Estimated by a model fitted to DFT

Within ML-DFT-HSE06, the complex formed by a chromium interstitial defect and a vanadium interstitial defect in ferroelectric orthorhombic hafnium(IV) oxide is found to have a binding energy E_b (positive if bound) for neutral pair from neutral constituents of 0.74 eV. Within ML-predicted DFT-HSE06, the complex formed by a scandium-on-zirconium substitution and a tellurium-on-oxygen substitution (ScZr–TeO) in zircon (ZrSiO₄) is found to have a binding energy E_b (positive if bound) for Sc_Zr× + Te_O•••• → (Sc_Zr–Te_O)•••• of 1.8 eV. Within ML-DFT-HSE06, the complex formed by a chlorine-on-silicon substitution and an yttrium-on-silicon substitution (ClSi–YSi) in 3C-carborundum is found to have a binding energy E_b (positive if bound) for p-type limit, E_F = E_v of 0.98 eV. The complex formed by a beryllium-on-zirconium substitution and a tantalum-on-hafnium substitution (BeZr–TaHf) in monoclinic ordered Hf₀.₅Zr₀.₅O₂ (Pc) (alloy in an ordered configuration) was studied in surrogate DFT-HSE06 (remark: shallow levels aren't counted), where its transition level ε(+/0) measured from the VBM equals 1.13 eV.